Surrogate-model predictions

estimated r2SCAN+rVV10 predicts that Ta₂C(011̄1)/Nb₃B₂(110) has a work of separation W_sep of 4.33 J/m^2.
estimated r2SCAN+rVV10 gives Ag(100)/TaC(100) a work of separation W_sep of 1.71 J/m^2.
estimated r2SCAN+rVV10 gives NbO(100)/NbRu(101) a work of separation W_sep of 4.7 J/m^2.
estimated r2SCAN+rVV10 gives BaPd(010)/WC(101̄0) a work of separation W_sep of 1.92 J/m^2.
estimated r2SCAN+rVV10 predicts that NiB(010)/Na(111) has a work of separation W_sep of 1.38 J/m^2.
estimated r2SCAN+rVV10 predicts that Fd-3m LaRh2(110) on Pm-3m K3OI(110) (remark: this method failed a lab check: work of separation) has a work of separation W_sep of 1.16 J/m^2.
estimated r2SCAN+rVV10 gives YbPd(110)/BaNiO₃(112̄0) (remark: this method failed a lab check: work of separation) a work of separation W_sep of 2.24 J/m^2.
estimated r2SCAN+rVV10 gives Cu₂GeSe₃(010)/Xe(110) a work of separation W_sep of 0.17 J/m^2.
estimated r2SCAN+rVV10 gives Y₄C₅(100)/LaCuO₂(011̄2) (remark: this method failed a lab check: work of separation) a work of separation W_sep of 1.32 J/m^2.
estimated r2SCAN+rVV10 gives SrTl(110)/cubic GeTe(100) (remark: this method failed a lab check: work of separation) a work of separation W_sep of 1.12 J/m^2.
estimated r2SCAN+rVV10 predicts that Pm-3m TmTl(111) on Fd-3m Si(111) (remark: this method failed a lab check: work of separation) has a work of separation W_sep of 2.52 J/m^2.
estimated r2SCAN+rVV10 predicts that P63/mmc Mg(10-10) on Cmce CoGe2(110) has a work of separation W_sep of 1.96 J/m^2.
estimated r2SCAN+rVV10 predicts that MoP₂(010)/CaWO₄(001) (remark: this method failed a lab check: work of separation) has a work of separation W_sep of 0.28 J/m^2.
estimated r2SCAN+rVV10 gives Ni₂Ge(100)/NiSi₂(110) a work of separation W_sep of 2.43 J/m^2.
estimated r2SCAN+rVV10 gives YAg(100)/HoTl(100) a work of separation W_sep of 2.8 J/m^2.
estimated r2SCAN+rVV10 predicts that B₆O(0001)/RuAl₂(001) has a work of separation W_sep of 3.48 J/m^2.
estimated r2SCAN+rVV10 predicts that the Pb(111)/RuO₂(100) interface (remark: this method has passed no lab check, and failed one on pairs that react) has a work of separation W_sep of 1.09 J/m^2.
estimated r2SCAN+rVV10 predicts that RuAl(100)/monoclinic ZrO₂(110) (remark: this method failed a lab check: work of separation) has a work of separation W_sep of 2.03 J/m^2.
estimated r2SCAN+rVV10 gives AlAs(100)/BaSrTi₂O₆(110) [perovskite (100)] a work of separation W_sep of 1.79 J/m^2.
estimated r2SCAN+rVV10 predicts that P63/mmc Ti3Al(0001) on Fm-3m Al(110) has a work of separation W_sep of 3.14 J/m^2.
estimated r2SCAN+rVV10 predicts that Ba₃V₂O₈(0001)/K₂SiF₆(111) has a work of separation W_sep of 0.7 J/m^2.
estimated r2SCAN+rVV10 predicts that the Al(111)/Li₂O(110) interface (remark: this method failed a lab check: a work of adhesion's change between two substrates) has a work of separation W_sep of 1.38 J/m^2.
estimated r2SCAN+rVV10 predicts that Pa-3 PdAs2(111) on R-3m PdCoO2(0001) has a work of separation W_sep of 3.89 J/m^2.
estimated r2SCAN+rVV10 gives Pd₃P₂S₈(0001)/Ge₂As₂Te₅(0001) a work of separation W_sep of 0.15 J/m^2.